Formula & Theory & Remark & Work of separation [J/m²] \\
\hline
bilayer AgClP2Se6 & ML-r²SCAN+rVV10 & this method failed a lab check & 0.252 \\
two-layer VSe3 & ML-r²SCAN+rVV10 & this method failed a lab check & 0.369 \\